Machine-learning estimates, not calculations

Y5Si3(10-10) [P63/mcm]/praseodymium oxychloride (001) [P4/nmm] junction; ML-r²SCAN+rVV10 (remark: this method failed a lab check: work of separation); work of separation 0.75 J/m²
Pm-3m HfIr3(111) on P-1 Mg2V2O7(001); ML-r²SCAN+rVV10 (remark: this method failed a lab check: work of separation); work of separation 1.48 J/m²
Fm-3m Pt(110) on Pnma Sb2Se3(101); ML-r²SCAN+rVV10 (remark: this method failed a lab check: work of separation); work of separation 2.27 J/m²
lithium chloride (100) [Fm-3m]/gadolinium niobate (110) [C2/c] junction; ML-r²SCAN+rVV10; work of separation 0.7 J/m²
Pt(111) on Nb2O5(110) (B-type pentoxide structure); ML-r²SCAN+rVV10 (remark: this method failed a lab check: a work of adhesion's change between two substrates); work of separation 1.11 J/m²
Fm-3m CoSi2(110) on Fd-3m LuIr2(100); ML-r²SCAN+rVV10; work of separation 3.81 J/m²
potassium bromide (100) [Fm-3m]/copper gallium diselenide (110) [I-42d] junction; ML-r²SCAN+rVV10; work of separation 0.21 J/m²
I4/mcm Zr2Si(101) on P63/mmc WSe2(0001); ML-r²SCAN+rVV10 (remark: this method failed a lab check: work of separation); work of separation 0.87 J/m²
potassium(110) [Im-3m]/vanadium dihydride (111) [Fm-3m] junction; ML-r²SCAN+rVV10; work of separation 0.73 J/m²
YCu5(10-10) [P6/mmm]/molybdenum dioxide (10-1) [P21/c] junction; ML-r²SCAN+rVV10; work of separation 2.73 J/m²
divanadium carbide (110) [Pbcn]/argon(110) [Fm-3m] junction; ML-r²SCAN+rVV10 (remark: this method failed a lab check: work of separation); work of separation 0.22 J/m²
silver(111) [Fm-3m]/niobium diboride (10-11) [P6/mmm] junction; ML-r²SCAN+rVV10; work of separation 2.05 J/m²